Predictions of a model fitted to DFT for known or invented materials.

With ML-r2SCAN+rVV10 with HSE06 band edges, we obtain for P42/mnm SnO2(101) on I4/mmm Ba4Sb2O(101) a valence-band offset (SnO2 minus Ba4Sb2O) of -3.10 eV.

Calculations on Fm-3m NdN(100) on R-3 CrCl3(0001) with ML-r2SCAN+rVV10 with HSE06 band edges (remark: 4f levels left out) yield a valence-band offset (NdN minus CrCl3) of 2.66 eV.

With ML-r2SCAN+rVV10 with HSE06 band edges, we obtain for orthorhombic CaH2(001) covered by cubic InSb(100) a valence-band offset (InSb minus CaH2) of 2.36 eV.

Calculations on 4H SiC(11-20) covered by rhombohedral InGaZnO4(11-20) with ML-r2SCAN+rVV10 with HSE06 band edges yield a valence-band offset (InGaZnO4 minus SiC) of -1.91 eV.